Estimated by a model fitted to DFT

At the ML-r2SCAN+rVV10 level, the Tc(101̄0)/Bi₂GeO₅(100) interface (remark: this method failed a lab check: work of separation) shows a work of separation of 2.47 J/m².
At the ML-r2SCAN+rVV10 level, the PdTe₂(0001)/Mo₂N(001) interface shows a work of separation of 1.94 J/m².
According to ML-r2SCAN+rVV10, Cmcm ScGe(111) on I-42d CuAlSe2(103) (remark: this method failed a lab check: work of separation) has a work of separation of 1.29 J/m².
At the ML-r2SCAN+rVV10 level, the Cr₃C(010)/Ge₂As₂Te₅(0001) interface (remark: this method failed a lab check: work of separation) shows a work of separation of 2.63 J/m².
At the ML-r2SCAN+rVV10 level, R-3m Ba2PCl(10-14) on Pnma Mg2SiO4(100) shows a work of separation of 1.25 J/m².
At the ML-r2SCAN+rVV10 level, P-6m2 ZrTe(10-11) on Pm-3m CsBr(110) (remark: this method failed a lab check: work of separation) shows a work of separation of 0.59 J/m².
At the ML-r2SCAN+rVV10 level, Cr(110) on top of TiO2-terminated cubic perovskite-structured SrTiO₃(001) (remark: this method failed a lab check: a work of adhesion's change between two substrates) shows a work of separation of 2.2 J/m².
According to ML-r2SCAN+rVV10, the BAs(100)/Li₂ZrF₆(101̄0) interface has a work of separation of 0.53 J/m².
According to ML-r2SCAN+rVV10, the V₃B₄(001)/NiSi₂(110) interface has a work of separation of 3.87 J/m².
At the ML-r2SCAN+rVV10 level, the HoTl(110)/MgF₂(110) interface (remark: this method failed a lab check: work of separation) shows a work of separation of 0.88 J/m².
According to ML-r2SCAN+rVV10, Im-3m Fe(110) on I-42m Cu2CdSiTe4(001) (remark: this method failed a lab check: work of separation) has a work of separation of 1.83 J/m².
According to ML-r2SCAN+rVV10, the Nb(110)/KMgF₃(100) interface (remark: this method failed a lab check: work of separation) has a work of separation of 0.8 J/m².
At the ML-r2SCAN+rVV10 level, the DyH₂(111)/Os(0001) interface shows a work of separation of 3.27 J/m².
According to ML-r2SCAN+rVV10, the KO(110)/YVO₄(100) interface has a work of separation of 0.96 J/m².
According to ML-r2SCAN+rVV10, I4/mcm SrS2(112) on I4/m Ba2CaWO6(112) has a work of separation of 1.35 J/m².
According to ML-r2SCAN+rVV10, Y(0001) on ReB2(10−10) (rhenium diboride structure) (remark: this method has passed no lab check, and failed one on pairs that react) has a work of separation of 4.01 J/m².